# Machine-learning estimates

Calculations on La4RhMg2Al (R3) with ML-DFT-r2SCAN yield a compressional wave velocity of 3.47 km/s.
With ML-r²SCAN + spin-orbit coupling, we obtain for tetragonal Ag3 Cl40 H10 Na2 Nb5 (P4$_{2}$/mnm) a conduction-band spin splitting of 0.0 meV.
With ML-r²SCAN+rVV10, we obtain for trigonal Ge2 Mn4 S18 Sn3 Sr6 (P$\bar{3}$) a θ$_{D}$ of 261 K.
With ML-r²SCAN+U, we obtain for triclinic Al7 Fe9 O24 (P1) (T = 300 K) a frequency at which the normalised accumulated lattice thermal conductivity reaches 50% of 75.4 1/cm.
With ML-DFT-r2SCAN, we obtain for monoclinic Fe1 Ni1 Zr2 (P2$_{1}$/m) a bulk-to-shear modulus ratio of 4.01.
With ML-DFT-r2SCAN, we obtain for tetragonal Ag1 Pt1 Ti2 (P4/mmm) a Fermi-level DOS including spin-orbit effects of 0.76 per eV per atom.
With ML-r²SCAN+rVV10, we obtain for triclinic C$_{18}$H$_{18}$N$_{2}$ (P$\bar{1}$) (T = 300 K) a frequency at which the normalised accumulated lattice thermal conductivity reaches 90% of 143 1/cm.
Calculations on hexagonal As3 Ca2 Co1 Zn2 (P6$_{3}$/mmc) with ML-r²SCAN+rVV10 yield a Debye characteristic temperature from the first moment of the phonon spectrum of 304 K.
Calculations on glassy Hf$_{0.51}$La$_{0.31}$Ta$_{0.18}$O$_{1.94}$ with ML-r²SCAN with HSE06's shift (remark: a learned potential made the glass; this method failed a lab check) yield a refractive index n at λ = 633 nm of 2.078.
With ML-r²SCAN+rVV10, we obtain for monoclinic Ba1 Cu1 Sr1 (Pm) a root-mean-square Fermi velocity of 3.07 ×10⁵ m/s.
Calculations on K6Mg4SiTe21 (Pnma) (at 300 K) with ML-r²SCAN+rVV10 yield a Λ$_{median}$ of heat-carrying phonons of 15.5 nm.
Calculations on tetragonal Ag2 Mg1 (I4/mmm) with ML-DFT-r2SCAN yield an interband part of Im ε(ω) at a photon energy of 5 eV of 2.91.